These calculated values have been blurred a little, so none is exact

approximate HSE06 run on monoclinic HfO2, Si occupying one Hf site directly beside substitutional In on the Hf site (remark: some electrons of In_Hf–Si_Hf(-2) may be the host's own; some electrons of In_Hf–Si_Hf(-3) may be the host's own) finished: location of ε(-2/-3) above the valence band edge = 5.16 eV